According to ML-DFT (r2SCAN), Sc3IrPd3W (space group P-6m2) has an ε2 at 633 nm of 18.7.
At the ML-DFT (r2SCAN) level, cubic Ga-Pd-Al compound Ga2PdAl (space group Fm-3m, no. 225) shows an ε2 at 633 nm of 30.0.
According to ML-DFT (r2SCAN), tetragonal Ba-Pd-V compound BaPd3V2 (space group I4/mcm, no. 140) has an ε2 at 633 nm of 18.2.
According to ML-DFT (r2SCAN), orthorhombic calcium yttrium selenide (CaY3Se4) (space group Cmmm, no. 65) has an ε2 at 633 nm of 2.0.
At the ML-DFT (r2SCAN) level, tetragonal Sr-Mg-Pt compound Sr4MgPt (space group P4/mmm, no. 123) shows an ε2 at 633 nm of 8.3.
According to ML-r2SCAN+rVV10, Ca2LaRu (space group Cmcm) has an ε2 at 633 nm of 17.4.
At the ML-DFT (r2SCAN) level, tetragonal Ta-Nb-Ag compound Ta2Nb5Ag (space group I4/mmm, no. 139) shows an ε2 at 633 nm of 24.2.
According to ML-DFT (r2SCAN), trigonal Er-Mg-Fe compound Er3Mg2Fe (space group P-3m1, no. 164) has an ε2 at 633 nm of 17.4.
According to ML-DFT (r2SCAN), trigonal Zr4In2BN (space group P-3m1, no. 164) has an ε2 at 633 nm of 20.0.
At the ML-DFT (r2SCAN) level, ScZr2InSi (space group P4/mmm) shows an ε2 at 633 nm of 22.2.
At the ML-DFT (r2SCAN) level, orthorhombic scandium zirconium silicide (ScZr2Si) (space group Cmcm, no. 63) shows an ε2 at 633 nm of 20.9.
At the ML-DFT (r2SCAN) level, orthorhombic La-Au-Zn compound LaAu3Zn2 (space group Cmcm, no. 63) shows an ε2 at 633 nm of 18.0.
At the ML-DFT (r2SCAN) level, trigonal Cs-K-Zn-Au compound CsK3Zn4Au8 (space group P-3, no. 147) shows an ε2 at 633 nm of 11.9.
According to ML-DFT (r2SCAN), tetragonal Ca-Ni-Ga-Al compound Ca2Ni3Ga4Al (space group P-4m2, no. 115) has an ε2 at 633 nm of 12.6.
At the ML-DFT (r2SCAN) level, cubic Dy-Cu-Ag-Pd compound Dy6Cu2Ag3Pd (space group Fm-3m, no. 225) shows an ε2 at 633 nm of 6.8.
At the ML-DFT (r2SCAN) level, La4Zn7Ga4Cu (space group P6/mmm) shows an ε2 at 633 nm of 25.8.
At the ML-DFT (r2SCAN) level, La4Mg5Pd2 (space group P2/m) shows an ε2 at 633 nm of 13.3.
According to ML-r2SCAN+rVV10, Y8GeSn3Te4 (space group R-3m) has an ε2 at 633 nm of 11.1.
According to ML-DFT (r2SCAN), trigonal strontium manganese silicide (Sr2Mn5Si4) (space group P-3m1, no. 164) has an ε2 at 633 nm of 14.8.
At the ML-DFT (r2SCAN) level, Ag2CuAu4 (space group I4/mmm) shows an ε2 at 633 nm of 6.0.
At the ML-DFT (r2SCAN) level, tetragonal Sr-Sc-Al-Sn compound Sr7Sc2Al6Sn (space group P4, no. 75) shows an ε2 at 633 nm of 17.0.
At the ML-DFT (r2SCAN) level, tetragonal zinc zirconium aluminum germanide (Zn2ZrAl4Ge2) (space group I4/mmm, no. 139) shows an ε2 at 633 nm of 32.6.
At the ML-DFT (r2SCAN) level, cubic Mg-Tc-Ru compound MgTc2Ru (space group Pm-3m, no. 221) shows an ε2 at 633 nm of 37.1.
At the ML-r2SCAN+rVV10 level, orthorhombic barium gold nitride (Ba7Au3N2) (space group Cmmm, no. 65) shows an ε2 at 633 nm of 6.0.